Predictions of a model fitted to DFT (not calculations).

## Ge3C5 in C2, No. 5
ML-r²SCAN results
predicted VBM–CBM gap: 0.30 eV

## rock salt-structured MgO(110)–Nb(110) interface
ML-r²SCAN+rVV10 results
remark: this method failed a lab check
ideal work of separation: 2.28 J/m²

## Ta4FeCo6Os in R-3m, No. 166, (10-14)-oriented surface
ML-BEEF-vdW, on RPBE's structures results
BEEF-vdW-computed energy of adsorption for COOH: -1.92 eV

## fcc Pt(111) grown on stannite Cu2CdGeTe4(001)
ML-r²SCAN+rVV10 results
remark: this method failed a lab check
ideal work of separation: 1.77 J/m²

## Ge–As glass (16 at.% Ge and 84 at.% As)
ML-r²SCAN with HSE06's shift results
remark: a learned potential made the glass; this method failed a lab check
predicted E_g (Tauc): 0.89 eV

## C10H6I4O2P2 in P21
ML-r²SCAN+rVV10 results
electron band mass: 3.8 mₑ

## hexagonal MoN(11-20) grown on tetragonal BaSe3(101)
ML-r²SCAN+rVV10 results
remark: this method failed a lab check
ideal work of separation: 1.99 J/m²

## Ge–Sb–Te–Se glass (36 at.% Ge, 19 at.% Sb, 21 at.% Te and 24 at.% Se)
ML-r²SCAN+rVV10 results
remark: a learned potential made the glass
Young's modulus of elasticity: 28.6 GPa